Learned estimates of DFT results (not simulated directly):

1. PdSeO₃ (space group P-1), Cl_O: ML-r2SCAN+rVV10 with HSE06 band edges (remark: further charges may be stable) donor level (+1/0) above Ev 1.26 eV
2. MgZn₃S₄ (space group P-43m), F_S: ML-HSE06 hybrid DFT (remark: further charges may be stable) donor level (+1/0) above Ev 2.90 eV